Estimates for ideal, clean interfaces

Q: What does ML-r²SCAN+rVV10 give for Pnma IrSi(101) on P63/mmc Mg(0001)?
A: The work of separation is 2.22 J/m².

Task: estimate the ML-r²SCAN+rVV10 result for cubic TiIr$_3$(111) on a tetragonal molybdenum disilicide (001) substrate.
Answer: work of separation 4.69 J/m²

Task: estimate the ML-r²SCAN+rVV10 result for orthorhombic diniobium carbide (100) on an orthorhombic cobalt monoboride (001) substrate.
Answer: work of separation 5.48 J/m²

Task: estimate the ML-r²SCAN+rVV10 result for cubic copper tantalum sulfide (110) on a rhombohedral ZnPtF$_6$(01$\bar{1}$2) substrate.
Answer: work of separation 0.65 J/m²